Compound  Space group  Method  Phonon contribution to the Helmholtz free energy (T = 100 K) [meV per atom]
As2Ba3P  P-62m  ML-r2SCAN+rVV10  14.4